Estimates, from a fitted model

For each compound: ML-estimated band gap [electron volts]; ML-estimated room-temperature thermal conductivity [W/(cm K)]
LiSr0.75Ba2.25NbO6 | 3.98, 0.0120
Cu7PTe5I | 1.13, 0.0097
CaLa4Zr4O15 | 5.18, 0.0173
RbCs2(NH2)3 | 3.17, 0.0121
CaPrO3 | 4.37, 0.0312
Mg2PSi2As3 | 1.91, 0.088
InGaSe3 (Pnma, No. 62) | 2.06, 0.0109
As2BaGeO8 | 4.76, 0.0366
Sr2Ni0.17Zn0.83TeO6 | 4.09, 0.0219
Ag3PS0.3Se3.7 (Pmn21) | 1.67, 0.00256
Hf3Sc2Ge3S12 | 1.46, 0.0127
InMgAsS | 1.86, 0.073
Cd0.8Ni0.2O | 2.14, 0.051
Rb2Ge2Mg3S8 | 3.40, 0.0126
SrLa2ZnO5 (I4/mcm, No. 140) | 4.78, 0.0194
Cs3Bi1.56Sb0.44Br9 | 2.48, 0.00234